Surrogate-model predictions

{"formula": "monoclinic HfO2", "case": "Y at a site normally held by Hf as a nearest neighbour of interstitial Cr", "xc": "ML-HSE06", "E_B (neutral) [eV]": 3.76}
{"formula": "rutile SnO2", "sg": "P42/mnm", "case": "one Ge atom in place of a host Sn atom in the first coordination shell of a single Na atom replacing Sn", "xc": "ML-estimated HSE06", "remark": "shallow levels aren't counted", "location of ε(+1/0) above the valence band edge [eV]": 0.51}
{"formula": "bixbyite Sc2O3", "case": "C on Sc's site next to F on O's site", "xc": "estimated HSE06", "binding energy with the Fermi level at the conduction band's bottom [eV]": 2.25}
{"formula": "silicon", "case": "Na atom at an interstitial site paired with a Si interstitial", "xc": "ML-HSE06", "remark": "shallow levels aren't counted", "location of ε(+3/+1) above the valence band edge [eV]": 0.16}
{"formula": "hexagonal La2O3", "case": "S on O's site next to Sc on La's site", "xc": "estimated HSE06", "remark": "shallow levels aren't counted", "E(+6/+4) − E_VBM [eV]": 1.17}
{"formula": "wurtzite AlN", "sg": "P63mc", "case": "complex of a Ba_Al substitution and a Mn_i interstitial", "xc": "surrogate HSE06", "binding energy (positive if they attract) (Fermi level at the valence band's top) [eV]": 0.38}
{"formula": "ZnS", "sg": "F-43m", "case": "interstitial Zr diffusion, zinc-blende, charge +4", "xc": "ML-predicted HSE06", "long-range migration barrier [eV]": 1.82}
{"formula": "4H-SiC", "case": "Ni_i interstitial next to an extra, interstitial O atom", "xc": "ML-estimated HSE06", "binding energy for Ni_i(0) + O_i(-2) → Ni_i–O_i(-2) [eV]": 0.71}
{"formula": "alpha-Al2O3", "case": "Br_O-Fe_Al pair", "xc": "ML-HSE06", "binding energy with pair and constituents neutral [eV]": 4.66}
{"formula": "monoclinic ZrO2", "sg": "P21/c", "case": "empty O lattice site immediately neighbouring Lu at a site normally held by Zr", "xc": "ML-HSE06", "binding energy (positive if they attract) (Lu_Zr(-1) + v_O(0) → Lu_Zr–v_O(-1)) [eV]": -0.03}
{"formula": "β-Si3N4", "sg": "P63/m", "case": "phosphorus on the nitrogen site next to silicon replacing a nitrogen atom", "xc": "ML-estimated HSE06", "remark": "shallow levels aren't counted", "transition level above valence band (+2/+1) [eV]": 0.68}
{"formula": "InGaZnO4", "sg": "P2/m", "case": "Si at a site normally held by Ga in the first coordination shell of Sr on the Zn sublattice, an ordered alloy", "xc": "ML-predicted HSE06", "pair binding energy at total charge +1 [eV]": 0.18}
{"formula": "wurtzite ZnO", "case": "substitutional Ba on the Zn site with one Li atom in an interstitial position as its nearest neighbour", "xc": "ML-HSE06", "neutral complex dissociation energy [eV]": 0.14}
{"formula": "zinc-blende SiGe", "sg": "F-43m", "case": "Mn on Ge's site next to Pd on Si's site, an ordered alloy", "xc": "ML-HSE06", "binding energy (attraction positive) for Mn_Ge(0) + Pd_Si(-1) → Mn_Ge–Pd_Si(-1) [eV]": 0.94}
{"formula": "diamond", "case": "first-neighbour pair formed by the Be interstitial and S occupying one C site", "xc": "estimated HSE06", "remark": "shallow levels aren't counted", "(+2/+1) level measured from the valence band maximum [eV]": 2.24}
{"formula": "cubic GaAs", "case": "Cd on Ga's site next to interstitial Be", "xc": "ML-HSE06", "binding energy for all-neutral constituents [eV]": 1.65}